Machine-learning estimates, not calculations

## 4H-SiC, first-neighbour pair formed by substitutional Be on the Si site and Ba at a site normally held by C
ML-predicted HSE06 results
binding energy (positive if they attract) (Fermi level at mid-gap): 3.15 eV

## theta-Al2O3 (space group C2/m), Hf_Al substitutional defect adjacent to Ca on the Al sublattice
ML-estimated HSE06 results
pair binding energy at total charge -2: -0.11 eV

## silicon, interstitial Cr paired with a N interstitial
surrogate HSE06 results
binding energy of the 0 complex: 1.89 eV

## alpha-quartz SiO2, P at a site normally held by Si directly beside Ag on the Si sublattice
estimated HSE06 results
binding energy (positive if they attract) (between neutral defects): 6.36 eV

## monoclinic HfO2, complex of Br at an O site and Lu on the Hf site
ML-HSE06 results
association energy for Br_O(+3) + Lu_Hf(+1) → Br_O–Lu_Hf(+4): 0.78 eV

## β-Ga2O3, N_O-W_Ga complex
estimated HSE06 results
binding energy (attraction positive) for N_O(-1) + W_Ga(+1) → N_O–W_Ga(0): 0.83 eV